Estimates, from a fitted model

Columns: ML-estimated fundamental band gap [eV]; ML-estimated high-frequency relative permittivity; ML-estimated enthalpy of formation [eV/atom]; ML-estimated atomic volume [Å³]
RbLaH4PdO5, 2.48, 3.4, -1.7, 12.50
Li2Si3PbSe8 (Fd-3m), 1.91, 6.8, -0.72, 24.4
CdGeN2, 2.24, 5.5, -0.13, 13.06
Ge0.79SePb0.21, 0.92, 16, -0.34, 24.8
Cu1.3Ni0.7O, 1.46, 7.3, -0.67, 11.38
SmFe(SbO4)2, 2.40, 4.4, -2.2, 12.18
SrSiMoO6, 3.26, 3.7, -2.7, 13.00
V0.8P0.2O2, 1.25, 4.4, -2.5, 11.56
CsBiCl4, 3.46, 3.5, -1.5, 33.0
WSe0.97S0.03O6 (C2/c), 3.43, 3.9, -1.4, 13.95
Bi2ICl0.2Br0.8O2, 1.82, 6.9, -1.1, 22.6
Tl2SnAu2S4, 1.96, 7.5, -0.31, 25.3
BaBSeF, 2.86, 4.3, -2.3, 21.5
La15B8N25, 3.02, 6.2, -1.5, 14.42
Cd0.4Mg0.6Se, 3.01, 4.8, -1.2, 26.7
Ho2TeO2, 2.15, 6.3, -3.3, 18.84